Approximate values: calculated results with some random noise added.

Approximate HSE06 predicts the segregation energy (from the interior of Ge) for Sb replacing Ge or Si at the interface between Ge and the Si(110) substrate (areal density 1.59 × 10¹⁴ cm⁻²) to be about -0.03 eV.
In the case of Si<sub>0.5</sub>Ge<sub>0.5</sub> on Ge(001) with a substitutional Tl impurity (Ge or Si site) at the interface (areal density 1.55 × 10¹⁴ cm⁻²) (remark: the alloy is an ordered stand-in), the segregation energy (from the interior of Si0.5Ge0.5) from approximate r2SCAN is about -0.13 eV.
The approximate r2SCAN result for the segregation energy (from the interior of Si0.25Ge0.75) of the Ge/Si<sub>0.25</sub>Ge<sub>0.75</sub>(001) heterojunction with an interfacial Ge or Si atom replaced by N (areal density 1.59 × 10¹⁴ cm⁻²) (remark: another sort of site lies lower; the alloy is an ordered stand-in) is 0.1 eV.
This section concerns Sn incorporated on Ga or In sites at the In<sub>0.25</sub>Ga<sub>0.75</sub>N/GaN(0001) heterojunction interface (areal density 0.95 × 10¹⁴ cm⁻²), whose segregation energy (from the interior of GaN) in approximate r2SCAN is -0.3 eV.
According to approximate HSE06, the segregation energy (from the interior of Si0.75Ge0.25) for the Si<sub>0.75</sub>Ge<sub>0.25</sub>/Si(110) heterojunction with Se on an interfacial Ge or Si site (areal density 1.19 × 10¹⁴ cm⁻²) (remark: the alloy is an ordered stand-in) equals -0.01 eV.
As for interstitial sodium at the interface of germanium grown on (001)-oriented Si<sub>0.25</sub>Ge<sub>0.75</sub> (areal density 1.59 × 10¹⁴ cm⁻²) (remark: the alloy is an ordered stand-in), the segregation energy (from the interior of Si0.25Ge0.75) with approximate r2SCAN comes out at -0.1 eV.
The predicted segregation energy (from the interior of GaAs) for Bi incorporated on As or P sites at the In<sub>0.5</sub>Ga<sub>0.5</sub>P/GaAs(001) heterojunction interface (areal density 0.78 × 10¹⁴ cm⁻²), using approximate r2SCAN, is about 0.02 eV.
System: Ge incorporated on Al or Ga sites at the AlAs/GaAs(001) heterojunction interface (areal density 1.56 × 10¹⁴ cm⁻²); functional: approximate HSE06; segregation energy (from the interior of AlAs): about 0.0 eV.
As for In incorporated on Al or Ga sites at the Al<sub>0.5</sub>Ga<sub>0.5</sub>As/GaAs(001) heterojunction interface (areal density 1.56 × 10¹⁴ cm⁻²), the segregation energy (from the interior of Al0.5Ga0.5As) with approximate HSE06 comes out at about 0.0 eV.
